# Surrogate-model predictions

ML-r²SCAN with HSE06 band edges predicts that Y2Au on Si(001), with segregated In (remark: this method failed a lab check) has an electron barrier of 0.1 eV. ML-r²SCAN with HSE06 band edges gives the AlGaN2 (0001)/WNi4 interface (remark: this method failed a lab check) an electron barrier of 1.8 eV. ML-r²SCAN with HSE06 band edges gives the ZnO (10-10)/MoPt2Si3 interface (remark: this method failed a lab check) an electron barrier of -0.1 eV. ML-r²SCAN with HSE06 band edges gives ZrRh3 on SiGe(001) (remark: this method failed a lab check) an electron barrier of 0.7 eV. ML-r²SCAN with HSE06 band edges gives the c-BN (001)/Sc5Sn3 interface (remark: this method failed a lab check) an electron barrier of 3.1 eV. ML-r²SCAN with HSE06 band edges gives the 4H-SiC (000-1)/HfRh3 interface (remark: this method failed a lab check) an electron barrier of 1.3 eV. ML-r²SCAN with HSE06 band edges predicts that the Cd2SeTe (110)/Mg2La interface (remark: this method failed a lab check) has an electron barrier of -0.4 eV. ML-r²SCAN with HSE06 band edges predicts that the O-terminated diamond (001)/Ru interface (remark: this method failed a lab check) has an electron barrier of 3.3 eV. ML-r²SCAN with HSE06 band edges gives the ZnO (0001)/Ag3Sb interface (remark: this method failed a lab check) an electron barrier of -0.2 eV. ML-r²SCAN with HSE06 band edges gives VNi3 on N-terminated diamond(001) (remark: this method failed a lab check) an electron barrier of 3.3 eV. ML-r²SCAN with HSE06 band edges predicts that the H-terminated diamond (001)/Zr3In interface (remark: this method failed a lab check) has an electron barrier of 4.7 eV. ML-r²SCAN with HSE06 band edges gives the AlN (000-1)/Ti3Cu4 interface (remark: this method failed a lab check) an electron barrier of 1.7 eV. ML-r²SCAN with HSE06 band edges gives the GaN (0001)/FeSn interface (remark: this method failed a lab check) an electron barrier of 0.8 eV. ML-r²SCAN with HSE06 band edges gives MoAl5 on GaN(10-10) (remark: this method failed a lab check) an electron barrier of 0.7 eV. ML-r²SCAN with HSE06 band edges gives TiP on AlGaN2(0001) (remark: this method failed a lab check) an electron barrier of 1.5 eV. ML-r²SCAN with HSE06 band edges gives YGe on β-Ga2O3(001) (remark: this method failed a lab check) an electron barrier of -0.1 eV. ML-r²SCAN with HSE06 band edges predicts that the 6H-SiC (000-1)/TaRu interface (remark: this method failed a lab check) has an electron barrier of 1.0 eV. ML-r²SCAN with HSE06 band edges gives the InAlP2 (001)/CuS interface (remark: this method failed a lab check) an electron barrier of 1.2 eV. ML-r²SCAN with HSE06 band edges gives the GaN (10-10)/LuSi interface (remark: this method failed a lab check) an electron barrier of 0.9 eV. ML-r²SCAN with HSE06 band edges predicts that the ZnO (000-1)/Hf2Pd interface (remark: this method failed a lab check) has an electron barrier of -0.1 eV. ML-r²SCAN with HSE06 band edges gives the Si (001)/Hf5Si3 interface (remark: this method failed a lab check) an electron barrier of 0.3 eV. ML-r²SCAN with HSE06 band edges predicts that the diamond (110)/Lu3Si5 interface (remark: this method failed a lab check) has an electron barrier of 4.3 eV. ML-r²SCAN with HSE06 band edges predicts that the InAlAs2 (001)/YSn3 interface (remark: this method failed a lab check) has an electron barrier of 0.3 eV. ML-r²SCAN with HSE06 band edges gives the Ga2AsSb (001)/Ti3Pt interface (remark: this method failed a lab check) an electron barrier of 0.1 eV. ML-r²SCAN with HSE06 band edges gives the H-terminated diamond (001)/Ti2Ga interface (remark: this method failed a lab check) an electron barrier of 4.9 eV. ML-r²SCAN with HSE06 band edges predicts that the Si (001)/NbNi3 interface, with Pt segregation (remark: this method failed a lab check) has an electron barrier of 0.6 eV. ML-r²SCAN with HSE06 band edges predicts that the Si (110)/TiGa3 interface, with Au segregation (remark: this method failed a lab check) has an electron barrier of 0.5 eV. ML-r²SCAN with HSE06 band edges predicts that Pt2Sn3 on GaN(0001) (remark: this method failed a lab check) has an electron barrier of 1.0 eV. ML-r²SCAN with HSE06 band edges predicts that the AlN (0001)/TaMoN interface (remark: this method failed a lab check) has an electron barrier of 2.8 eV. ML-r²SCAN with HSE06 band edges gives RuSb on c-BN(110) (remark: this method failed a lab check) an electron barrier of 3.0 eV. ML-r²SCAN with HSE06 band edges predicts that the β-Ga2O3 (100)/Sc3RuC4 interface (remark: this method failed a lab check) has an electron barrier of 0.0 eV. ML-r²SCAN with HSE06 band edges gives the H-terminated diamond (001)/Y interface (remark: this method failed a lab check) an electron barrier of 3.6 eV.